According to ML-r2SCAN+rVV10, O and P on each other's sites in CeP2O6F2 (P-3m1) (charge: 0) has a site-exchange energy for two neighboring atoms of 9.97 eV.

At the ML-r2SCAN+rVV10 level, Pt(001)/SiO₂(110) (rutile type) (remark: this method failed a lab check) shows an ideal work of separation (W_sep) of 1.06 J/m^2.

At the ML-PBEsol level, TbMnSi3Ni3 (P4/mmm) shows an incompressibility of 165 GPa.

At the ML-r²SCAN level, amorphous As87Ta13 oxide (remark: a learned potential made the glass) shows an estimated band gap (tail states included) of 3.29 eV.

At the ML-r2SCAN with HSE06 band edges level, Ru at the Ga position in Ga2 Se1 (P4₃2₁2) (remark: further charges may be stable) shows a (0/+1) thermodynamic transition level above the valence band edge of 0.40 eV.

At the ML model of the study of a defect (r2SCAN, against HSE06's band edges) level, interstitial H in BeSi3As2 (I-4m2) (remark: further charges may be stable) shows a defect formation energy at mid-gap under the most favorable growth conditions of 1.83 eV.

According to an ML model of a dielectric-dependent hybrid + spin-orbit coupling, the PbZrO₃/NaTa₀.₅Sb₀.₅O₃ heterojunction on SrTiO₃(001) (remark: this method failed a lab check) has a conduction band discontinuity ΔEc (positive if higher in the second layer) of 0.52 eV.

According to ML-r²SCAN, Ba2 Ir1 Mg1 Ta6 (R-3m) has a plasma energy of 2.55 eV.

At the ML-r2SCAN+rVV10 level, amorphous (HfO₂)₀.₉₄(BaO)₀.₀₆ (remark: a learned potential made the glass) shows an elastic modulus (E) of 138 GPa.

At the ML-HSE06 level, the (0001) surface of BiTa7O19 (P-6c2) (from the bulk band edges) shows a valence band maximum below the vacuum level of 9.45 eV.

According to ML-r2SCAN, quasi-harmonic to first order, Co1 Zn3 (P6₃/mmc) has an average linear CTE at 300 K (r2SCAN) of 18.0 ppm/°C.

According to ML-r²SCAN, an isolated Sn solute atom in fcc Au has an enthalpy of dissolution of the solute from its elemental form of 0.10 eV.

According to ML-r²SCAN, a Ru₃W gate on a-ZrO₂ (remark: a learned potential made the glass; this method failed a lab check) has an EWF of 4.36 eV.

At the ML-HSE06 level, Co3 Fe4 Pt1 (I4/m) shows an estimated E_gap of 0.00 eV.

At the ML-r2SCAN+rVV10 with HSE06 band edges level, monolayer SnS on Ta(110) (remark: this method failed a lab check) shows an Ec − EF at the interface of 1.01 eV.

At the ML-r²SCAN level, Be2 Ca1 Cd1 F8 (I-4) (at T = 300 K) shows a phonon thermal conductivity of the isotopically pure crystal of 2.57 W/(m·K).

At the ML-r2SCAN+U level, Ba5 Cr5 O14 (Pca2₁) shows a hole effective mass of 20.3 mₑ.

At the ML-HSE06 + spin-orbit coupling level, the In₀.₈₁₂₅Ga₀.₁₈₇₅As₀.₃₇₅P₀.₆₂₅/Zn₀.₄₃₇₅Cd₀.₅₆₂₅S₀.₆₈₇₅Te₀.₃₁₂₅ heterojunction on CdSe(001) (remark: this method failed a lab check) shows a conduction band discontinuity ΔEc (positive if higher in the second layer) of 0.32 eV.

At the ML-r²SCAN level, an amorphous SiO₂/HfO₂ gate stack with 75% Ge–25% Nb oxide dipole layer (remark: a learned potential made the glass; this method failed a lab check; the HfO2 is largely crystalline) shows a Vth change of -0.105 V.

According to ML-r2SCAN+rVV10, the (001) facet of Na1 Rb1 Te1 (P4/nmm) has a valence band maximum below the vacuum level of 3.34 eV.

According to ML-r2SCAN+D4, Os3 Se6 Te2 (R-3) has an incompressibility of 107 GPa.

According to ML-r²SCAN, the (10-14) facet of Ag1 Ni1 O3 (R-3) has a WF of 6.30 eV.

According to ML-r2SCAN+rVV10 with HSE06 band edges, Pm-3m Ba3SnO(100) on F-43m GaP(100) (remark: this method failed a lab check) has an Ec − EF at the interface of 1.30 eV.

At the ML-HSE06 + spin-orbit coupling level, the In₀.₅Al₀.₅As/Al₀.₅Ga₀.₅As heterojunction on GaSb(001) (remark: this method failed a lab check) shows a valence band discontinuity ΔEv (positive if higher in the first layer) of -0.19 eV.

According to ML-r²SCAN, a neutral missing Ga atom in Ca2 Ga1 Pd1 (R3m) (Ga-rich) has a defect formation energy of 1.27 eV.

According to ML-r²SCAN, an amorphous SiO₂/HfO₂ gate stack with 75% Lu–25% Bi oxide dipole layer (remark: a learned potential made the glass; this method failed a lab check; the HfO2 is largely crystalline) has a Vth change of -0.414 V.

At the ML-r2SCAN+U level, the (01-12) facet of Cr1 F6 La1 (R-3m) (from the bulk band edges) shows a valence band maximum below the vacuum level of 7.53 eV.

At the ML-r²SCAN level, Fe6 Ir1 Pt1 (Imm2) shows a plasma energy of 4.83 eV.

According to ML-r2SCAN with HSE06 band edges, Mg at the Ga position in Ga1 P1 (F-43m) (growth conditions most conducive to defect formation) (remark: further charges may be stable) has a defect formation enthalpy with the Fermi energy at midgap of 0.39 eV.

According to ML-r²SCAN, As6 O11 Sr2 (P1) has a hole effective mass of 4.1 mₑ.

According to ML-r2SCAN+rVV10, an isolated Nb solute atom in P (Cmce) has an enthalpy of dissolution of the solute from its elemental form of 0.20 eV.

According to ML-r2SCAN on a learned potential's paths, Mg diffusion via vacancies in Mg1 O3 Si1 (P2₁/c) (ion charge: 2, path: the easiest) has a migration energy barrier of 1.28 eV.